ML-r2SCAN with HSE06 band edges predicts that a substitutional As impurity at the O site in Lu2ZrO5 (space group Pnma, No. 62) (in the growth regime where the defect forms most readily) (remark: further charges may be stable) has a midgap formation energy of 3.2 eV.
ML-r2SCAN+rVV10 gives KHg2(SO3)Cl3 (space group Cmc21, No. 36) a modulus of rigidity of 9 GPa.
ML-r2SCAN+rVV10 with HSE06 band edges gives the AlGaAs2(112) [zincblende (110)]/Sr2TiO4(001) heterointerface a VBO (film − the substrate) of 2.7 eV.
ML-r2SCAN+rVV10 with HSE06 band edges predicts that a substitutional Pd impurity at the Te site in cadmium telluride (CdTe) (space group P63mc, No. 186) (remark: further charges may be stable) has an acceptor ionization energy (0/-) of 0.9 eV.
ML-r2SCAN+rVV10 predicts that Hf5Bi3(010) surface (space group Pnma, No. 62) has a work function Φ of 4.1 eV.
ML-r²SCAN predicts that Al4Zn9Ag2Ge2Sb6Se15 (space group Cm, No. 8) has an estimated band gap E_g of 0.6 eV.
ML-r²SCAN predicts that Ta2Ti3Mo4(110) surface (space group I4/mmm, No. 139) has a work function Φ of 4.6 eV.
ML-r²SCAN predicts that YMn2Al10 (space group Fddd, No. 70) has an E_form of -0.3 eV/atom.
ML-r²SCAN gives Ca2ScTaO6(210) surface (space group Fm-3m, No. 225) a valence band maximum below the vacuum level of 5.3 eV.
ML-r²SCAN gives amorphous HfO2-MgO (35 mol% MgO, balance HfO2) (remark: a learned potential made the glass) a DC dielectric constant of 17.
ML-r²SCAN predicts that BaCaSiO4(010) surface (space group P21/c, No. 14) has a valence band maximum below the vacuum level of 5.3 eV.
ML-HSE06 gives Ta on the Ag site in Rb2AgTaS4 (space group Fddd, No. 70) (remark: further charges may be stable) an acceptor ionization energy (0/-) of 3.3 eV.
ML-r²SCAN gives GeNd2ZrO7(101) surface (space group Imma, No. 74) a surface energy per unit area of 1.2 J/m^2.
ML-r²SCAN predicts that a dilute Hf solute in Ru (space group P63/mmc) has an enthalpy of solution from the pure element of -0.5 eV.
ML-HSE06 + SOC predicts that the InP–AlAsSb (Sb content 81.25%) heterointerface, strained to InP (001) (remark: this method failed a lab check) has a VBO (first layer − the second layer) of -0.8 eV.
ML-HSE06 + SOC predicts that the GeSn (Sn content 6.25%)–SiGe (Ge content 28.125%) heterointerface, strained to Ge (110) (remark: this method failed a lab check) has a CBO (second layer − the first layer) of -0.2 eV.